# Properties predicted by machine learning for real and hypothetical materials (not first-principles results)

ML-r2SCAN+rVV10 with HSE06 band edges predicts that P42/mnm MgH2(101) on F-43m BeSe(100) has a valence offset (film less substrate) of -1.68 eV.
ML-r2SCAN+rVV10 with HSE06 band edges gives barium magnesium tungstate (111)/hafnium silicate (101) a valence offset (film less substrate) of 0.44 eV.
ML-r2SCAN+rVV10 with HSE06 band edges predicts that Fm-3m Na2S(111) on I-42d CuGaS2(110) has a valence offset (film less substrate) of -0.65 eV.
ML-r2SCAN+rVV10 with HSE06 band edges predicts that sodium bromide (110)/Sr2SnS4 (100), lattice match 2 has a valence offset (film less substrate) of -0.83 eV.
ML-r2SCAN+rVV10 with HSE06 band edges gives strontium sulfide (100)/tantalum oxynitride (111) a valence offset (film less substrate) of 1.21 eV.
ML-r2SCAN+rVV10 with HSE06 band edges predicts that lithium telluride (111)/chromia (0001) has a valence offset (film less substrate) of 1.55 eV.
ML-r2SCAN+rVV10 with HSE06 band edges predicts that R-3m KNdS2(10-14) on P212121 As2O5(100) (remark: 4f levels left out) has a valence offset (film less substrate) of 2.61 eV.
ML-r2SCAN+rVV10 with HSE06 band edges gives gallium arsenide (100)/potassium iodide (110) a valence offset (film less substrate) of 2.00 eV.
ML-r2SCAN+rVV10 with HSE06 band edges gives sodium yttrium sulfide (0001)/Sb2Te2Se (0001), lattice match 2 a valence offset (film less substrate) of -0.05 eV.
ML-r2SCAN+rVV10 with HSE06 band edges gives Cc Cu2GeSe3(010) on P63mc AlN(11-20) a valence offset (film less substrate) of 2.37 eV.
ML-r2SCAN+rVV10 with HSE06 band edges predicts that Fdd2 PdF4(100) on Fm-3m ZrO2(111) has a valence offset (film less substrate) of -0.93 eV.
ML-r2SCAN+rVV10 with HSE06 band edges gives cesium azide (101)/germanium difluoride (100) a valence offset (film less substrate) of 0.51 eV.
ML-r2SCAN+rVV10 with HSE06 band edges predicts that Si2CN4 (100)/lanthanum oxyorthosilicate (100) has a valence offset (film less substrate) of 0.73 eV.
ML-r2SCAN+rVV10 with HSE06 band edges gives silver indium sulfide (110)/germanium nitride (10-10) a valence offset (film less substrate) of 0.62 eV.
ML-r2SCAN+rVV10 with HSE06 band edges gives platinum(II) sulfide (112)/ruthenium diselenide (100) a valence offset (film less substrate) of 0.58 eV.
ML-r2SCAN+rVV10 with HSE06 band edges predicts that SrZnF4 (001)/bismuth germanate (100), lattice match 2 has a valence offset (film less substrate) of -2.28 eV.